Estimated by a model fitted to DFT

Compound  Symmetry  Case  Method  Remark  Result
HfSiO4  -  mobile interstitial Mn with charge +1, zircon-type  estimated HSE06  -  hopping barrier for long-range diffusion 0.7 eV
diamond cubic Si  -  extra Li atom between lattice sites immediately neighbouring N at a site normally held by Si  estimated HSE06  -  energy lowering upon pairing, N_Si(0) + Li_i(+1) → N_Si–Li_i(+1) 0.31 eV
zinc-blende GaAs  F-43m  nearest-neighbor pair of a zinc atom occupying a gallium site and scandium substituting for gallium  estimated HSE06  -  binding energy at E_F = the valence band's top 0.01 eV
Sc2O3  -  +4 state of Pt interstitial, bixbyite  ML-estimated HSE06  -  migration barrier 2.32 eV
monoclinic HfO2  -  complex of substitutional C on the O site and Mo occupying one Hf site at nearest-neighbour separation  ML-estimated HSE06  -  pair binding energy (C_O(-2) + Mo_Hf(+1) → C_O–Mo_Hf(-1)) 2 eV
4H-SiC  P63mc  Cl on C's site next to O on C's site  estimated HSE06  shallow levels aren't counted  transition level above valence band (+3/+2) 1.92 eV
C  Fd-3m  B in place of one C atom paired with a vacant C site  ML-predicted HSE06  shallow levels aren't counted  transition level above valence band (+1/0) 0.94 eV
zincite (ZnO)  -  nearest-neighbour pair of Hf on the Zn sublattice and the Zn vacancy  ML-estimated HSE06  shallow levels aren't counted  ε(+1/0) − E_V 0.4 eV
monoclinic ZrO2  -  substitutional Fe on the Zr site directly beside Ba occupying one Zr site  ML-estimated HSE06  -  association energy for Ba_Zr(-1) + Fe_Zr(-1) → Ba_Zr–Fe_Zr(-2) 0.82 eV
β-Ga2O3  C2/m  Nb-on-Ga substitution with Hf substituting for Ga as its nearest neighbour  estimated HSE06  shallow levels aren't counted  thermodynamic charge transition level (+3/+2) from the valence band 2.45 eV
GaP  F-43m  migration of interstitial Ru, zinc-blende, charge +2  ML-estimated HSE06  -  migration barrier 1.43 eV
Hf0.5Zr0.5O2 in hafnia's polar orthorhombic form, with Hf and Zr in alternate (001) planes  -  Na substituting for Hf with Ge at a site normally held by Hf as its nearest neighbour  ML-estimated HSE06  -  binding energy (positive if they attract) (Ge_Hf(-2) + Na_Hf(-3) → Ge_Hf–Na_Hf(-5)) -0.57 eV